Rough figures, taken from calculations and perturbed at random

Compound  Space group  System  Method  Remark  Result
HfO2  Pca21  Zr-on-Hf substitution with Sr at a site normally held by Hf as its nearest neighbour  approximate HSE06  the host may rearrange around Sr_Hf–Zr_Hf(+2); the host may rearrange around Sr_Hf–Zr_Hf(+1)  position of the +2/+1 level above the VBM 0.43 eV
alpha-Al2O3  -  hydrogen interstitial next to an extra, interstitial hydrogen atom  approximate HSE06  -  transition level above valence band (0/-2) 7.15 eV
monoclinic ZrO2  -  nearest-neighbor pair of substitutional niobium on the zirconium sublattice and hafnium replacing a zirconium atom  approximate HSE06  -  0/-1 thermodynamic level (from VBM) 4.08 eV
α-quartz SiO2  -  As_Si-H_i complex  approximate HSE06  -  energy of the 0/-2 transition above the valence band top 6.79 eV
ZrSiO4  I41/amd  P at a Si site  approximate HSE06  -  +1/-1 level relative to the VBM 5.2 eV
wurtzite GaN  P63mc  interstitial Ga atom and Cd substituting for Ga on neighbouring sites  approximate HSE06  -  +2/0 charge-state transition energy above the VBM 2.5 eV
cubic Y2O3  Ia-3  complex of substitutional aluminum on the yttrium sublattice and a Zr_Y substitution  approximate HSE06  -  transition level above valence band (0/-1) 5.27 eV
wurtzite ZnO  -  N replacing an O atom paired with S on the O site  approximate HSE06  N_O–S_O can rearrange into a lower defect  +3/+2 level relative to the VBM 0.79 eV